| formula | space group | method | remark | top zone-centre optical mode [cm^-1] |
|---|---|---|---|---|
| HgGa2O4 | Pnma | ML-DFT-r2SCAN | without LO-TO splitting | 687 |